Machine-learning estimates, not calculations

An interstitial C atom adjacent to S substituting for O in monoclinic HfO2 was studied in surrogate HSE06, where its binding energy with pair and constituents neutral equals 0.96 eV.

Within ML-predicted HSE06, substitutional W on the Ga site adjacent to one Hf atom in place of a host Zn atom in InGaZnO4 (P2/m) (an ordered alloy) is found to have a binding energy (attraction positive) for Hf_Zn(+2) + W_Ga(+3) → Hf_Zn–W_Ga(+5) of -1.5 eV.